compound & space group & case & method & remark & result \\
\hline
In$_{0.5}$Ga$_{0.5}$As$_{0.9375}$Sb$_{0.0625}$/Zn$_{0.375}$Cd$_{0.1875}$Mg$_{0.4375}$S$_{0.375}$Se$_{0.625}$, pseudomorphic on InP(001) & - & - & ML-HSE06 + SOC & this method failed a lab check & hole barrier from the first layer into the second 1.42 eV \\
Cs$_2$GeF$_6$ (cesium hexafluorogermanate) & Fm-3m, #225 & point defect K$_{Cs}$ & ML-r2SCAN with HSE06 band edges & further charges may be stable & transition level above valence band (0/-1) 8.06 eV \\
BeTe(110) (F-43m) covered by WN(10-12) (P-6m2) & - & - & ML-r2SCAN+rVV10 with HSE06 band edges & this method failed a lab check & electron barrier 1.32 eV \\
MgInSb$_4$ & P2$_1$/c, #14 & - & ML-r2SCAN+rVV10 & - & plasma frequency 2.67 eV \\
In$_{0.3125}$Ga$_{0.6875}$As$_{0.75}$Sb$_{0.25}$/CdS$_{0.8125}$Se$_{0.1875}$, pseudomorphic on InAs(001) & - & - & ML-HSE06 + SOC & this method failed a lab check & hole barrier from the first layer into the second 1.41 eV \\
Ba$_3$Gd$_2$O$_5$F$_2$ & I4/mmm, #139 & - & ML-DFT-r2SCAN & - & shear modulus 37.4 GPa \\
Nd3GaO6 & Cmc21 & - & ML-r2SCANh & - & static permittivity 13.8 \\
Ba4Ge3O10 & P-62m & at 300 K & ML-DFT-r2SCAN & - & isotopically pure lattice thermal conductivity 1.23 W/(m K) \\